Estimates for ideal, clean interfaces

Task: estimate the estimated r²SCAN+rVV10 result for Fm-3m Co2MnGa(110) on Fm-3m Au(110).
Answer: work of separation (WoS) 3.12 J m-2

Task: estimate the estimated r²SCAN+rVV10 result for scandium chloride (0001) grown on cesium hydride (100).
Answer: work of separation (WoS) 0.22 J m-2

Q: What does estimated r²SCAN+rVV10 give for Pmmn Cu3Sn(100) on R-3m Ba2PCl(0001) (remark: this method failed a lab check: work of separation)?
A: The work of separation (WoS) is 0.46 J m-2.

Task: estimate the estimated r²SCAN+rVV10 result for ruthenium(0001) grown on scandium fluoride (110) (remark: this method failed a lab check: work of separation).
Answer: work of separation (WoS) 0.51 J m-2